Neural-network predictions (not first-principles results):

When ScNb (space group Pm-3m) is calculated with ML-DFT-r2SCAN, the DFT+SOC formation energy is 0.1 eV atom⁻¹. We ran ML-DFT-r2SCAN on cerium nickel germanide (CeNiGe) (space group P6₃/mmc) and found that its ε″ (interband, 1.5 eV) is 23. We ran ML-r2SCAN+rVV10 on magnesium thorium bromide (MgThBr₆) (space group Pmma) and found that its phonon free energy at 200 K is -14 meV atom⁻¹. When magnesium iron aluminum oxide (Mg₂FeAlO₅) (space group Ima2) is calculated with ML-DFT-r2SCAN, the largest local moment is 3.8 μ_B. When intermetallic ScCoIr₂ (space group I-4m2) is calculated with ML-DFT-r2SCAN, the predicted band gap including spin-orbit coupling is 0.0 eV. We ran ML-DFT-r2SCAN on Eu₂CN₂Cl₂ (space group C2/m) and found that its universal anisotropy is 1.1. We ran ML-DFT-r2SCAN on Ca₂SeO₁₀Te₂ (space group C2/c) and found that its cohesive energy is 4.3 eV atom⁻¹. We ran ML-r2SCAN+U on barium manganese molybdenum oxide (Ba₃MnMo₂O₉) (space group P-3m1) and found that its phonon free energy at 200 K is 40 meV atom⁻¹. We ran ML-DFT-r2SCAN on vanadium rhodium antimonide (V₂Rh₃Sb) (space group P3m1) and found that its lowest plasmon frequency is 16 eV. When Sr3AlSi3 (space group R32) is calculated with ML-DFT-r2SCAN, the ε″ (interband, 1 eV) is 13. We ran ML-DFT-r2SCAN on Sm₂O₂TiN₂ (space group P-3m1) (at T = 300 K) and found that its median heat-carrier lifetime is 4 ps. We ran ML-DFT-r2SCAN on GeAsSe (space group Pnna) and found that its band gap E_g neglecting spin-orbit coupling (r2SCAN) is 1.8 eV. We ran ML-DFT-r2SCAN on intermetallic TiCo₆Sn₅ (space group Cmmm) and found that its Young's modulus is 181 GPa. When N on O's site in CaTe3O8 (space group C2/c) (in the growth that favours it most) is calculated with ML-r2SCAN with HSE06 band edges (remark: further charges may be stable), the E_form at the VBM (q = 0) is 4.3 eV. We ran ML-DFT-r2SCAN on intermetallic PuHgBi₂ (space group P4/nmm) and found that its average interband ε₂ between 800 and 2500 nm is 44. We ran ML-DFT-r2SCAN on intermetallic Sc₂Rh₂In (space group Immm) and found that its reflectance at 450 nm is 48 %.